Cu₂O(111) deposited on XeF₃(010); ML-r2SCAN+rVV10; shortest distance across 1.78 Å
AlMg₃Au₄Ba₂ (P4̄m2); ML-r2SCAN; daylight through a 10 nm film 31.4 %
BiCu₅ (Cmmm); ML-r2SCAN; elastic constant (C12) 97 GPa
FeCoRhAl (F-43m); ML-r2SCAN; wavelength (dip in reflectance) 435 nm
CuPd(110)/CoSi(110) interface; ML-r2SCAN+rVV10 (remark: this method failed a lab check); work of adhesion (at most twice the metal's surface energy) 3.39 J/m²
Sc₂CaBaF₁₀ (I4/mmm); ML-r2SCAN; hole mass (along c) 9.3 m_e
Nb2Pt4DySi3 (P-4m2); ML-r2SCAN; reflectance (650 nm) 50.0 %
Cu₃TaTe₄(110)/BaO₂(001); ML-r2SCAN+rVV10 with HSE06 band edges; conduction offset (film less substrate) -0.68 eV
PdNi₂Zr₂ (P3̄); ML-r2SCAN; interband ε2 (0.5 eV) 84
Fe₂AuTi₂ (I4/mmm); ML-r2SCAN+rVV10; magnetisation 0.142 T
Ag2TeW2O10 (Iba2); ML-r2SCAN shifted to the HSE06 gap; efficiency of an ideal solar cell 0.5 μm thick by direct absorption 1.9 %
Sn₄MoMg₃Sr₂ (P4̄m2); ML-r2SCAN; reflectance (450 nm) 49.5 %
Hg(NH2)Br (Pmma); ML-r2SCAN+rVV10; elastic constant (C44) 7.1 GPa
Sn₃MnBa₄O₁₂ (Im3̄m); ML-r2SCAN+U shifted to the HSE06 gap; onset of direct absorption at 10 per μm 3.46 eV
Ag₂PdSc₈ (C2/m); ML-r2SCAN; states at the Fermi level 0.506 per eV per atom
Rb₅Si₁₆F₃ (P321); ML-r2SCAN; cohesive energy 4.09 eV/atom